Properties predicted by machine learning for known or invented materials:

Within ML-DFT (r2SCAN), crystalline Hf3MoN4 on an amorphous ZrO2 substrate, with 2 O/nm² at the interface (remark: a learned potential made the glass; this method failed a lab check) is found to have an effective work function (EWF) of 3.72 eV.
Within ML-DFT (r2SCAN), LaBe on amorphous Al2O3 (remark: a learned potential made the glass; this method failed a lab check) is found to have an effective work function (EWF) of 3.35 eV.
TiV on an amorphous Al2O3 substrate was studied in ML-DFT (r2SCAN) (remark: a learned potential made the glass; this method failed a lab check), where its effective work function (EWF) equals 3.71 eV.
Fe3Zn on amorphous HfO2 was studied in ML-DFT (r2SCAN) (remark: a learned potential made the glass; this method failed a lab check), where its effective work function (EWF) equals 3.99 eV.
Within ML-DFT (r2SCAN), Ru3Si on an amorphous Al2O3 substrate (remark: a learned potential made the glass; this method failed a lab check) is found to have an effective work function (EWF) of 4.49 eV.
W3Re on an amorphous Al2O3 substrate was studied in ML-DFT (r2SCAN) (remark: a learned potential made the glass; this method failed a lab check), where its effective work function (EWF) equals 4.09 eV.
crystalline Ti3HfN4 on an amorphous ZrO2 substrate was studied in ML-DFT (r2SCAN) (remark: a learned potential made the glass; this method failed a lab check), where its effective work function (EWF) equals 3.60 eV.
crystalline TaWN2 on an amorphous Al2O3 substrate was studied in ML-DFT (r2SCAN) (remark: a learned potential made the glass; this method failed a lab check), where its effective work function (EWF) equals 4.83 eV.
Within ML-DFT (r2SCAN), Ir3Al on amorphous Al2O3 with 7 O/nm² between them (remark: a learned potential made the glass; this method failed a lab check) is found to have an effective work function (EWF) of 5.36 eV.
largely disordered HfCu on amorphous HfO2 with 4.5 O/nm² between them was studied in ML-DFT (r2SCAN) (remark: a learned potential made the glass; this method failed a lab check), where its effective work function (EWF) equals 3.65 eV.
Within ML-DFT (r2SCAN), AuGa on an amorphous SiO2 substrate (remark: a learned potential made the glass; this method failed a lab check) is found to have an effective work function (EWF) of 4.31 eV.
crystalline Hf3Ti on an amorphous ZrO2 substrate, with 4.5 O/nm² at the interface was studied in ML-DFT (r2SCAN) (remark: a learned potential made the glass; this method failed a lab check), where its effective work function (EWF) equals 3.49 eV.
Within ML-DFT (r2SCAN), largely disordered Sc3Ir on amorphous Al2O3 (remark: a learned potential made the glass; this method failed a lab check) is found to have an effective work function (EWF) of 3.38 eV.
crystalline WN on an amorphous HfSiO4 substrate was studied in ML-DFT (r2SCAN) (remark: a learned potential made the glass; this method failed a lab check), where its effective work function (EWF) equals 4.51 eV.
largely disordered Ni3Sr on an amorphous Al2O3 substrate, with 7 O/nm² at the interface was studied in ML-DFT (r2SCAN) (remark: a learned potential made the glass; this method failed a lab check), where its effective work function (EWF) equals 3.73 eV.
largely disordered MoRu on an amorphous ZrO2 substrate, with 2 O/nm² at the interface was studied in ML-DFT (r2SCAN) (remark: a learned potential made the glass; this method failed a lab check), where its effective work function (EWF) equals 4.28 eV.